At the ML-HSE06 level, Li2KTaO4 [P-42m] shows an estimated band gap of 6.34 eV.

At the ML-r2SCAN+rVV10 with HSE06 band edges level, an Ir (001)/Y$_2$Si$_2$O$_7$ (110) stack shows an electron Schottky barrier of 2.89 eV.

According to ML-r2SCAN+rVV10, C9H18CoN3OS2 [P-1] has a hole effective mass of 16.2 m₀.

According to ML-RPBE, a (010)-oriented Li$_2$BiS$_3$ surface [Immm, no. 71] has a DFT-RPBE adsorption energy E$_{ads}$ of C of 3.81 eV.

At the ML-r2SCAN+rVV10 level, a neutral vacancy on the S sublattice in Ba$_{11}$Ta$_6$S$_{26}$ [P1, no. 1] (in the sulfur-rich limit) shows a formation enthalpy of 2.19 eV.

According to ML-r²SCAN, Cs$_2$LiTlF$_6$ [Fm$\bar{3}$m, no. 225] (remark: without LO-TO splitting) has an ω$_{max}$(Γ) of 449 cm-1.

At the ML-r2SCAN+rVV10 with HSE06 band edges level, P6$_3$mc MgTe (10$\bar{1}$0) on Cmc2$_1$ ZrGeTe$_4$ (010) shows an E$_v$(MgTe) - E$_v$(ZrGeTe$_4$) of -0.90 eV.

At the ML model of the study of adsorption in HSE06+D4 (starting from r2SCAN's structures) level, the (210) surface of Na2GdIO6 [Pnma] shows a HSE06-D4 E$_{ad}$ of S of -0.29 eV.

According to ML-r2SCAN+rVV10, a (01$\bar{1}$8)-oriented Na$_4$Sc$_3$NpS$_8$ surface [R$\bar{3}$m, no. 166] has an E$_{vac}$ − E$_{VBM}$ of 3.95 eV.

At the ML-r2SCAN+rVV10 with HSE06 band edges level, 1L-PbI$_2$/PdBi$_2$ (remark: this method failed a lab check) shows an electron Schottky barrier of -0.31 eV.

According to ML-r2SCAN+rVV10 with HSE06 band edges, P2$_1$/c La$_2$Si$_2$O$_7$ (011) on R$\bar{3}$ Y$_6$WO$_{12}$ (01$\bar{1}$2) has an E$_v$(La$_2$Si$_2$O$_7$) - E$_v$(Y$_6$WO$_{12}$) of -0.33 eV.

According to ML-HSE06 + SOC, the interface of GaPSb (62.5% Sb) with SiGe (71.875% Ge) on a (001) InP substrate (remark: this method failed a lab check) has an E$_v$(GaP$_{0.375}$Sb$_{0.625}$) - E$_v$(Si$_{0.28125}$Ge$_{0.71875}$) of -0.12 eV.

According to ML-r²SCAN, TaTi$_2$AlP$_2$ [P6$_3$/mmc, no. 194] has a bulk modulus K of 154 GPa.

According to ML-r²SCAN, SiHg$_6$Ge$_2$Te$_{12}$ [C2/c, no. 15] (evaluated at temperature T = 300 K) has an isotopically pure lattice thermal conductivity of 0.36 W/m·K.

According to ML-r²SCAN, ScV$_4$CrBi$_2$O$_{16}$ [P$\bar{1}$, no. 2] (remark: without LO-TO splitting) has an ω$_{max}$(Γ) of 945 cm-1.

At the ML-r2SCAN+U level, SrMn3F11 [P3] (at 300 K) shows an isotopically pure lattice thermal conductivity of 1.02 W/m·K.

According to ML-r2SCAN with HSE06 band edges, an I-for-O substitution in Sr$_4$Cu$_2$O$_7$ [P2$_1$/c, no. 14] (remark: further charges may be stable) has a (+/0) defect level above the top of the valence band of 1.44 eV.

According to ML-HSE06 + SOC, GaAs/In0.0625Al0.9375P on AlAs0.9375P0.0625(001) (remark: this method failed a lab check) has an E$_v$(GaAs) - E$_v$(In$_{0.0625}$Al$_{0.9375}$P) of 0.89 eV.

At the ML-r2SCAN+rVV10 level, C2/m TaAs$_2$ (100) deposited on I4/mmm Bi$_2$O$_2$Se (112) (remark: this method failed a lab check) shows a work of interfacial separation of 1.17 J/m^2.

At the ML-r2SCAN+rVV10 with HSE06 band edges level, Cmcm LaRh (010) on a Fddd RuAl$_2$ (111) substrate (remark: this method failed a lab check) shows an electron Schottky barrier of 0.92 eV.

According to ML-r²SCAN, the (0001) surface of ThAlSi2 [P-3m1] has a work function φ of 4.23 eV.

At the ML-r²SCAN level, Rh$_4$Ga$_3$Ge [I4/mmm, no. 139] shows an estimated band gap of 0.00 eV.

According to ML-r²SCAN, an IrGa contact on BP (110) has an areal energy density of the interface of 1.24 J/m^2.

According to an ML model of a dielectric-dependent hybrid + SOC, the interface of KNbO$_3$ with Ba$_{0.5}$Sr$_{0.5}$TiO$_3$ on a (001) YLuO$_3$ substrate (remark: this method failed a lab check) has an E$_c$(Ba$_{0.5}$Sr$_{0.5}$TiO$_3$) - E$_c$(KNbO$_3$) of 0.49 eV.